Estimates for ideal, clean interfaces

When tetragonal CoGa3(001) deposited on cubic Ir3Ge7(100) is calculated with ML-predicted r²SCAN+rVV10, the work of separation is 2.62 J/m2.